Estimates for ideal, clean interfaces

ML-estimated r²SCAN+rVV10 gives Cu3Au(100) grown on hexagonal MoS2(0001) (remark: this method failed a lab check: work of separation) a work per unit area to separate the interface into two free surfaces of 1.38 J m-2. ML-estimated r²SCAN+rVV10 predicts that Rh(111) on top of anti-CdI2-structured Nb2C(0001) (remark: this method has passed no lab check, and failed one on pairs that react) has a reversible work per unit area to separate the interface into two free surfaces of 6.01 J m-2. ML-estimated r²SCAN+rVV10 predicts that HfW2(111) grown on Be(0001) has a work per unit area to separate the interface into two free surfaces of 4.47 J m-2. ML-estimated r²SCAN+rVV10 predicts that YPt2(111) grown on ZrB12(111) has a work per unit area to separate the interface into two free surfaces of 4.75 J m-2. ML-estimated r²SCAN+rVV10 predicts that I4/mmm Pt2Si(101) on I4/mmm Hf3Te2(001) has a work per unit area to separate the interface into two free surfaces of 0.89 J m-2. ML-estimated r²SCAN+rVV10 predicts that YSe(100) grown on Mo2B(101) has a work per unit area to separate the interface into two free surfaces of 2.02 J m-2. ML-estimated r²SCAN+rVV10 predicts that Bi2O2Te(101) grown on Nd2O3(0001) has a work per unit area to separate the interface into two free surfaces of 0.54 J m-2. ML-estimated r²SCAN+rVV10 gives Cu2SnTe3(010) grown on VIr3(110) a work per unit area to separate the interface into two free surfaces of 2.41 J m-2.